Estimates, from a fitted model

Columns: ML-estimated lattice parameter [Å]; ML-estimated modulus of compression [GPa]; ML-estimated Debye temperature [K]; ML-estimated formation energy [eV/atom]; ML-estimated shear modulus [GPa]
Fe2SeOF2 [R-3m] | 4.57, 72, 320, -1.7, 32
CeB2 [P6/mmm] | 3.61, 144, 550, -0.71, 110
CeCr2Ge2 [I4/mmm] | 4.10, 88, 290, -0.49, 42
Rb2Zn3SiAs4 [I4/mmm] | 4.70, 36.9, 240, -0.46, 22
LiNi0.45Al0.05Co0.45Sb0.05O2 [R-3m] | 2.96, 134, 550, -1.8, 70
HgTe0.98S0.02 [P3221] | 5.98, 35.6, 130, -0.18, 13
CaCo6As4 [P-6m2] | 7.6, 148, 380, -0.41, 71
Ba5.82Ca0.18Hf2PtBr2O12 [P-3m1] | 7.1, 79, 290, -2.9, 39
KSmSe2 [R-3m] | 4.26, 37.8, 230, -2.0, 23
CrAgSb2 [P-3m1] | 4.00, 69, 210, -0.08, 32
Ba0.8La0.2SrO2.8 [Pm-3m] | 6.02, 78, 320, -2.8, 37
Sb3Re3O11 [Pn-3] | 9.7, 91, 330, -1.6, 55
Ba3CoNbO7 [I4/mmm] | 5.36, 107, 350, -2.8, 52
La6FeAs2 [P-62m] | 9.2, 48.6, 190, -0.72, 24
EuGaIr2 [Fm-3m] | 6.06, 142, 200, -0.60, 51
CdSe4Sb2 [I-4] | 7.3, 28.3, 160, -0.35, 13
Mg0.5Ni0.5PbF6 [R-3] | 5.71, 28.9, 280, -2.4, 25
NaCa0.99Eu0.01H3 [Pm-3m] | 4.56, 31.8, 520, -0.48, 25
GaP2Pt2 [I4/mmm] | 4.30, 169, 270, -0.55, 56
Eu3In15Mn2 [P4/mbm] | 9.0, 51, 190, -0.30, 27
AlSn3S4 [Pm-3n] | 7.6, 33.6, 230, -0.68, 19
Cu0.4575Ni0.1525Al2.26O4 [Fd-3m] | 8.2, 219, 780, -3.0, 110
Sr4Hf3O10 [I4/mmm] | 4.13, 151, 480, -3.6, 90
AgZnZr2 [Fm-3m] | 5.17, 104, 270, -0.21, 40
Ga2F3 [P63/mmc] | 5.82, 23.9, 230, -2.3, 13
Ba3Ga2Si4O14 [P321] | 9.0, 88, 430, -3.1, 45
NaLaO2 [Fm-3m] | 4.77, 79, 380, -3.0, 43
Cu0.6894Tl0.0766Ag0.257In1.008Te1.969 [I-42d] | 6.7, 39.9, 180, -0.31, 17
TiGaFe [P63/mmc] | 4.92, 138, 430, -0.42, 70
BaSi4 [I4/mmm] | 5.85, 56, 380, -0.28, 37
ReNa4NO4 [I41/a] | 8.1, 40.5, 330, -1.6, 24
LiGa(CO)4 [P-43m] | 7.7, 38.2, 330, -1.0, 13